Learned estimates of DFT results (not simulated directly).

RbAg3S2 (P-3m1) was studied in ML-r2SCAN+SOC, where its conduction-electron spin splitting equals 0.0 meV.